Crystal; Space group; System; Functional; Remark; (+1/0) defect level above the top of the valence band [eV]
TiSn2O4; P4_2/mbc, #135; Mg atom occupying a Ti lattice site; ML-r²SCAN with HSE06 band edges; further charges may be stable; 0.11
Ca2Ge; P1; La on Ca's site; ML-r²SCAN with HSE06 band edges; further charges may be stable; 0.67